Values estimated by a neural network for known or invented materials (not calculations):

compound	symmetry	system	method	remark	result
Mg0.25Cd0.75Se/gallium antimonide interface (substrate: ZnTe(110))	-	-	ML-HSE06+SOC	this method failed a lab check	valence band lineup (first layer measured from the second layer) -1.74 eV
largely disordered Ba3Ni on amorphous ZrO2	-	-	ML-r²SCAN	a learned potential made the glass; this method failed a lab check	EWF 3.49 eV
K7Sc5Ga4As2(1 2 1) surface	Pnma	-	ML-r²SCAN	-	work function φ 2.27 eV
Ca2CuZn2P3	P63/mmc	copper–zinc anti-site defect pair, charge: 0	ML-r²SCAN	-	site-exchange energy for two neighboring atoms 0.40 eV
Zn3Fe/a-ZrO2 interface	-	-	ML-r²SCAN	a learned potential made the glass; this method failed a lab check	EWF 3.84 eV
Y3Pt7Cu2	Amm2	-	ML-r²SCAN	without LO-TO splitting	highest-frequency Γ mode without LO–TO splitting 263 cm^-1
Sr2BPd3Rh4	I4/m	(001) surface	ML-r²SCAN	-	work function φ 3.43 eV
P63/mmc Ho(10-10) on P-62m TaN(11-20)	-	-	ML-r²SCAN+rVV10	this method failed a lab check	work of separation (WoS) 3.90 J m⁻²
KPaAs2	R-3m	-	ML-G0W0 with spin-orbit coupling	-	estimated bandgap energy 1.82 eV
amorphous W56Al23Mo21	-	-	ML-r²SCAN	a learned potential made the glass	density (d) 13.60 g/cm³
K3InO3	P213	-	ML-r²SCAN	-	ε_elec from r2SCAN 2.92
crystalline Pd3V on amorphous HfSiO4	-	-	ML-r²SCAN	a learned potential made the glass; this method failed a lab check	EWF 4.82 eV